These calculated values have been blurred a little, so none is exact.

With exchange and correlation described by approximate DFT-r2SCAN, the energy of segregation from the silicon interior to the interface for Be in place of Ge or Si at the interface of Ge on Si(001) (1.69×10¹⁴ per cm²) is about -1.12 eV.
With the approximate DFT-r2SCAN functional, the ΔE_seg (In0.5Ga0.5As bulk → interface) for Ge_Al, Ge_Ga or Ge_In at the In0.5Al0.5As/In0.5Ga0.5As(001) interface (0.72×10¹⁴ cm⁻²) works out to -0.01 eV.
Approximate DFT-r2SCAN energy of segregation from the silicon interior to the interface for Mg incorporated on Ge or Si sites at the boundary between the Si0.5Ge0.5 layer and the underlying Si(111) (0.65×10¹⁴ cm⁻²) (remark: the alloy is an ordered stand-in): about -0.5 eV.
The approximate DFT-HSE06 number for the energy of segregation from the silicon interior to the interface of interstitial fluorine at the interface of germanium grown on (001)-oriented silicon (1.69×10¹⁴ cm⁻²) is -0.1 eV.
In the case of Te in place of As or P at the interface of In0.5Ga0.5P on GaAs(001) (1.56×10¹⁴ per cm²), the ΔE_seg (In0.5Ga0.5P bulk → interface) from approximate DFT-r2SCAN is about -0.02 eV.
The table lists the approximate DFT-r2SCAN ΔE_seg (InAs bulk → interface) for an interstitial hydrogen atom at the interface of InAs grown on (001)-oriented GaSb (1.33×10¹⁴ cm⁻²) as -0.1 eV.
For reference, the approximate DFT-HSE06 ΔE_seg (Si0.5Ge0.5 bulk → interface) for Ga_Ge or Ga_Si at the Si0.5Ge0.5/Ge(001) heterointerface (1.55×10¹⁴ cm⁻²) (remark: the alloy is an ordered stand-in) is -0.27 eV.
System: the Mn-for-Ga or Mn-for-In substitution at the heterointerface of In0.25Ga0.75As on (001)-oriented GaAs (1.56×10¹⁴ cm⁻²); functional: approximate DFT-r2SCAN; ΔE_seg (In0.25Ga0.75As bulk → interface): about 0.06 eV.
Applied to the Sn-for-Al or Sn-for-Ga substitution at the heterointerface of AlN on (0001)-oriented GaN (2.85×10¹⁴ cm⁻²), approximate DFT-HSE06 gives the ΔE_seg (GaN bulk → interface) as 0.1 eV.
For the energy of segregation from the silicon interior to the interface for Te incorporated on Ge or Si sites at the boundary between the Si0.5Ge0.5 layer and the underlying Si(110) (1.19×10¹⁴ cm⁻²) (remark: the alloy is an ordered stand-in), the approximate DFT-r2SCAN value is about -0.06 eV.
With approximate DFT-r2SCAN, the ΔE_seg (Si0.25Ge0.75 bulk → interface) for magnesium replacing germanium or silicon at the interface between the Ge layer and the Si0.25Ge0.75(001) substrate (0.79×10¹⁴ cm⁻²) (remark: the alloy is an ordered stand-in) is about -0.27 eV.
At the approximate DFT-r2SCAN level, the energy of segregation from the germanium interior to the interface for substitutional N on the Ge site at the GaAs/Ge(110) interface (1.46×10¹⁴ cm⁻²) is about -0.35 eV.
Within approximate DFT-r2SCAN, the ΔE_seg (Si0.5Ge0.5 bulk → interface) for Bi in place of Ge or Si at the interface of Si0.5Ge0.5 on Si(111) (0.65×10¹⁴ per cm²) (remark: the alloy is an ordered stand-in) comes to about 0.0 eV.
The approximate DFT-r2SCAN data give the ΔE_seg (Si0.5Ge0.5 bulk → interface) for Zn in place of Ge or Si at the interface of Si0.5Ge0.5 on Si(110) (0.6×10¹⁴ per cm²) (remark: the alloy is an ordered stand-in) as 0.06 eV.
